Calculated results with some random noise added

approximate HSE06 gives one Te atom in place of a host Si atom directly beside Ge at a site normally held by Si in silicon a binding energy associated with Ge_Si(0) + Te_Si(+1) → Ge_Si–Te_Si(+1) of 0.29 eV.

approximate HSE06 gives one Mg atom in place of a host Zr atom paired with the La_Zr substitutional defect at nearest-neighbour distance in monoclinic ZrO2 (remark: the host may rearrange around La_Zr–Mg_Zr(+1); a lower state of La_Zr–Mg_Zr(+1) may be missing; the host may rearrange around Mg_Zr(+1)) a binding energy (positive if they attract) (La_Zr(0) + Mg_Zr(+1) → La_Zr–Mg_Zr(+1)) of 1.14 eV.

approximate HSE06 predicts that the Lu_Hf-F_i complex in monoclinic HfO2 (remark: Lu_Hf–F_i can rearrange into a lower defect; F_i can rearrange into a lower defect) has a binding energy of the -2 complex of 0.19 eV.

approximate HSE06 predicts that a complex of a H atom at an interstitial site and a H interstitial in α-quartz SiO2 (P3221) (remark: H_i–H_i(+2) is lower with its parts further apart) has a binding energy (positive if they attract) (H_i(+1) + H_i(+1) → H_i–H_i(+2)) of -1.2 eV.